Machine-learning estimates, not calculations

{"formula": "cubic ZrN(100)/cubic Rb2TeCl6(100)", "xc": "ML-estimated r2SCAN+rVV10", "remark": "this method failed a lab check: work of separation", "work per unit area to separate the interface into two free surfaces [J m-2]": 0.43}